Learned estimates of DFT results for known or invented materials (not simulated directly):

We ran ML-r2SCAN meta-GGA on orthorhombic Zr10Ge3SbAsC2 in Cmmm and found that its plasma frequency is 2.42 eV. When the Sn3Be/amorphous HfSiO4 interface is calculated with ML-r2SCAN meta-GGA (remark: a learned potential made the glass; this method failed a lab check), the effective work function is 4.17 eV. When monoclinic K3LiW2O8 in C2/c is calculated with ML-r2SCAN meta-GGA, the formation energy is -2.37 eV/atom. When antisite Ho on the Na sublattice in Cs$_2$NaHoCl$_6$ in Fm$\bar{3}$m, No. 225 (at the allowed chemical potentials that minimize its formation energy) is calculated with ML-r2SCAN+rVV10 with HSE06 band edges (remark: further charges may be stable), the formation energy with Fermi level in mid gap is -2.30 eV. When the I4/mmm In(110)/R3c BiFeO3(11-20) contact is calculated with ML-r2SCAN+rVV10 with HSE06 band edges (remark: this method failed a lab check), the electron barrier is 0.95 eV. When a dilute Sb solute in cubic Mo in Im-3m is calculated with ML-r2SCAN meta-GGA, the heat of solution from its element is 0.73 eV. We ran ML-r2SCAN on a learned potential's paths on V(Co) migration in monoclinic NiCo2Te6 in C2/m (path: the easiest) and found that its migration barrier is 1.81 eV. We ran ML-r2SCAN+rVV10 on the (101) face of tetragonal Sr2Pd4AgBi3 in P-4m2 and found that its surface energy is 0.90 J/m2. We ran ML-r2SCAN meta-GGA on GaN(0001) contacted by Ti2Ga3 and found that its interface energy is 0.54 J/m². We ran ML-r2SCAN+U and HSE06 on kieserite-type CoSO4·H2O and found that its static dielectric constant is 6.44. We ran ML-r2SCAN meta-GGA on cubic Ti3Al in Fm-3m and found that its formation energy is -0.23 eV/atom. We ran ML-r2SCAN+U on rhombohedral LaTiO3 in R-3c and found that its shear modulus is 70 GPa. When monoclinic Sb2O5 in C2/c is calculated with ML-r2SCAN meta-GGA, the mean linear thermal expansion at 300 K is 4.6 ppm/K. We ran ML-r2SCAN meta-GGA on MgZr9P2O25 in P42/mbc and found that its electronic permittivity by r2SCAN is 4.31. We ran ML-r2SCAN meta-GGA on hexagonal Pr4N3I in P63/mmc and found that its plasma energy in r2SCAN is 2.39 eV. When the neutral point defect V(As) in triclinic Al8SbAs7 in P1 (As-rich) is calculated with ML-r2SCAN meta-GGA, the formation energy is 4.17 eV. We ran ML-HSE06 hybrid DFT on In on Nb's site in Cu15TaNb4S20 in R3m (remark: further charges may be stable) and found that its transition level above valence band (+1/0) is 0.15 eV. When the (012) surface of In2Zn in Pnma is calculated with ML-r2SCAN meta-GGA, the surface energy is 0.45 J/m2. We ran ML-r2SCAN with HSE06's shift on melt-quenched amorphous As34Se41S25 (at.%) (remark: a learned potential made the glass; this method failed a lab check) and found that its predicted Tauc gap is 1.75 eV. We ran ML-r2SCAN+rVV10 on melt-quenched amorphous (GeO2)0.57(HfO2)0.43 (remark: a learned potential made the glass) and found that its density is 6.20 g/cm³. When K4FeTe3 in Cmc21 is calculated with ML-rev-vdW-DF2, the formation energy is -0.77 eV/atom. When the point defect Ca(i) in trigonal Ca2ZnO3 in P-3m1 (in the growth that favours it most) is calculated with ML-r2SCAN with HSE06 band edges (remark: further charges may be stable), the formation energy with Fermi level in mid gap is 3.84 eV. We ran ML-r2SCAN+rVV10 with HSE06 band edges on Ru(0001) on Li2SiO3(100) (lithium metasilicate structure) and found that its electron barrier is 3.27 eV. When triclinic TiZr3C4 in P-1 is calculated with ML-r2SCAN meta-GGA, the bulk modulus is 231 GPa. We ran ML-r2SCAN meta-GGA on monoclinic SnSeS4 in P21 and found that its shear modulus is 10.4 GPa. We ran an ML model of a learned potential on melt-quenched amorphous Ge0.61Ta0.39O1.569N0.417 and found that its density is 5.20 g/cm³. When R-3m KDyS2(0001) on F-43m CdTe(110) is calculated with ML-r2SCAN+rVV10 (remark: this method failed a lab check), the work of separation is 0.21 J/m². When the Pm-3m Ni3Si(100)/P6322 BaAl2O4(10-10) contact is calculated with ML-r2SCAN+rVV10 with HSE06 band edges (remark: this method failed a lab check), the electron barrier is 2.23 eV. We ran ML-r2SCAN+rVV10 on R-3m RbErS2(10-14) grown on R-3m LiRhO2(0001) (remark: this method failed a lab check) and found that its work of separation is 0.85 J/m². When triclinic Mg3TeBr2O2F6 in P-1 is calculated with ML-r2SCAN+rVV10, quasi-harmonic to first order, the mean linear thermal expansion at 300 K by r2SCAN is 19.1 10⁻⁶/K. We ran ML-r2SCAN meta-GGA on monoclinic H29C10IN4 in Pm and found that its mean electron effective mass is 1.13 m_e. We ran ML-r2SCAN meta-GGA on orthorhombic BiInO2 in Pnma and found that its formation energy is -1.28 eV/atom.